Rough figures, taken from calculations and perturbed at random

According to approximate HSE06, an Al–vacancy defect pair (AlZr–VO) in monoclinic ordered Hf$_{0.5}$Zr$_{0.5}$O$_{2}$ (Pc, No. 7) (ordered alloy) has a binding energy (positive = bound) for $\mathrm{Al_{Zr}}$ (q = -1) + $\mathrm{V_{O}}$ (q = -2) → ($\mathrm{Al_{Zr}}$-$\mathrm{V_{O}}$) (q = -3) of -0.44 eV. According to approximate HSE06, a Zr–vacancy defect pair (ZrHf–VO) in baddeleyite-type HfO$_{2}$ has a binding energy (positive = bound) for $\mathrm{Zr_{Hf}}$ (q = 0) + $\mathrm{V_{O}}$ (q = 0) → ($\mathrm{Zr_{Hf}}$-$\mathrm{V_{O}}$) (q = 0) of 0.04 eV. At the approximate HSE06 level, a Mg–vacancy defect pair (MgAl–VAl) in theta-Al$_{2}$O$_{3}$ (remark: Mg_Al–v_Al can rearrange into a lower defect) shows a binding energy (positive = bound) for neutral defects of 0.24 eV. According to approximate HSE06, Ge on Al's site next to Y on Al's site in wurtzite AlN (P63mc) has a binding energy (positive = bound) for E$_{F}$ = E$_{v}$ + E$_{g}$/2 of -0.16 eV. According to approximate HSE06, a Sc–Sc defect pair (ScSi–ScSi) in 4H-SiC has a binding energy (positive = bound) for E$_{F}$ = E$_{v}$ + E$_{g}$/2 of -0.47 eV. At the approximate HSE06 level, Ge on Si's site next to Te on Si's site in diamond cubic Si (Fd-3m) shows a binding energy (positive = bound) for neutral defects of 0.37 eV. According to approximate HSE06, Ga on As's site next to Ga on As's site in zinc-blende GaAs (F-43m) has a binding energy (positive = bound) for $\mathrm{Ga_{As}}$ (q = -1) + $\mathrm{Ga_{As}}$ (q = -1) → ($\mathrm{Ga_{As}}$-$\mathrm{Ga_{As}}$) (q = -2) of 0.89 eV. According to approximate HSE06, a P–vacancy defect pair (PSi–VSi) in alpha-quartz SiO$_{2}$ (P3$_{2}$21, No. 154) has a binding energy (positive = bound) for neutral defects of 4.44 eV. At the approximate HSE06 level, C on Si's site next to Ge on Si's site in β-Si3N4 (P63/m) shows a binding energy (positive = bound) for $\mathrm{C_{Si}}$ (q = 0) + $\mathrm{Ge_{Si}}$ (q = 0) → ($\mathrm{C_{Si}}$-$\mathrm{Ge_{Si}}$) (q = 0) of 0.7 eV.